In place of calculations or measurements, all entries below give a machine-learned model's estimate of what the named method would yield. Some random noise has been added.

In the ML-predicted HSE06 description of a vacancy with one N and two Se on neighbouring lattice sites in Si (Fd-3m) (remark: all defects neutral), the overall binding energy is 7.88 eV.
The short answer is that the ML-predicted HSE06 defect-defect binding energy for Al substituting for Hf directly beside one Sc atom in an interstitial position in monoclinic HfO2 (remark: all defects neutral) is 6.1 eV.
We report the ML-predicted HSE06 defect-pair binding energy (all species neutral, positive for attraction) for a defect pair in silicon with substitutional Co next to an interstitial N atom as about 1.3 eV.
This section concerns an adsorbed Pt atom and one Mn atom adsorbed on the sheet on neighbouring sites in monolayer MoSe2 (remark: all defects neutral), whose binding energy in ML-predicted HSE06 is 0.93 eV.
For silicon containing an interstitial Zr atom attached to a vacancy decorated with four Sn on adjacent substitutional sites (remark: all defects neutral), the incremental interstitial binding energy expected from ML-predicted HSE06 is about 1.09 eV.
ML-predicted r2SCAN predicts the segregation energy (dopant energy at the best interface site minus that inside the semiconductor) for the In_Si substitutional defect at the buried interface of NbC-covered SiGe(110) (remark: an idealized interface) to be -0.9 eV.
The value we adopt for the ML-predicted r2SCAN segregation energy (negative when the best interface site is more stable than a site inside the semiconductor) of an extra F atom between lattice sites at the buried interface of WIr-covered SiGe(001) (remark: an idealized interface) is -1.6 eV.
